Machine-learning estimates for materials that may not exist (not calculations).

When Si on the N site (Si_N) in beryllium silicon nitride in Pna21, #33 (growth conditions most conducive to defect formation) is calculated with ML-r2SCAN with HSE06 band edges (remark: further charges may be stable), the defect formation enthalpy with the Fermi energy at midgap is 7.23 eV.

When the AlF3(10-14) [R-3c]/BP(110) [F-43m] interface is calculated with ML-r2SCAN+rVV10 with HSE06 band edges, the band offset VBM(AlF3) − VBM(BP) is -6.58 eV.